Surrogate-model predictions

CsCl-type HoHg (111) on tetragonal CoGa$_3$ (111); surrogate r2SCAN+rVV10; work of separation 2.67 J/m²
trigonal Sm$_2$O$_2$S (01$\bar{1}$1) on trigonal SrMg$_2$As$_2$ (0001); surrogate r2SCAN+rVV10; work of separation 0.82 J/m²
cubic FeNi$_3$ (100) on cubic LuRh$_2$ (100); surrogate r2SCAN+rVV10; work of separation 3.82 J/m²
cubic LaS (100) on orthorhombic SrHfO$_3$ (010); surrogate r2SCAN+rVV10 (remark: this method failed a lab check: work of separation); work of separation 1.82 J/m²
orthorhombic Fe$_3$Al$_2$Si$_4$ (010) on monoclinic HfSe$_3$ (10$\bar{1}$); surrogate r2SCAN+rVV10 (remark: this method failed a lab check: work of separation); work of separation 2.32 J/m²
Al (001)–BeO (10$\bar{1}$0) (wurtzite structure) interface; surrogate r2SCAN+rVV10 (remark: this method failed a lab check: a work of adhesion's change between two substrates); work of separation 0.41 J/m²
rock-salt PaN (111) on hexagonal Nb$_3$Se$_4$ (11$\bar{2}$0); surrogate r2SCAN+rVV10; work of separation 2.27 J/m²
antifluorite K$_2$S (111) on orthorhombic Ag$_2$O$_3$ (010); surrogate r2SCAN+rVV10; work of separation 1.15 J/m²
Pmmn RuB2(100) on Pnma BiCuS2(001); surrogate r2SCAN+rVV10 (remark: this method failed a lab check: work of separation); work of separation 1.63 J/m²
marcasite-type CuSe$_2$ (010) on trigonal PtS$_2$ (0001); surrogate r2SCAN+rVV10 (remark: this method failed a lab check: work of separation); work of separation 0.27 J/m²
cubic NiAl (110) on wurtz-stannite AgCd$_2$GaS$_4$ (010); surrogate r2SCAN+rVV10 (remark: this method failed a lab check: work of separation); work of separation 1.18 J/m²
fcc Ag (110) on cubic Ge (111); surrogate r2SCAN+rVV10 (remark: this method failed a lab check: work of separation); work of separation 1.78 J/m²
tetragonal Y$_2$BiO$_2$ (001) on tetragonal WO$_3$ (001); surrogate r2SCAN+rVV10 (remark: this method failed a lab check: work of separation); work of separation 2.85 J/m²
hexagonal Tc (0001) on cubic LaSb (100); surrogate r2SCAN+rVV10; work of separation 2.27 J/m²
monoclinic As$_2$Se$_3$ (010) on cubic BaF$_2$ (110); surrogate r2SCAN+rVV10; work of separation 0.35 J/m²
monoclinic ZrTe$_3$ (10$\bar{1}$) on tetragonal ZnGeP$_2$ (101); surrogate r2SCAN+rVV10 (remark: this method failed a lab check: work of separation); work of separation 0.64 J/m²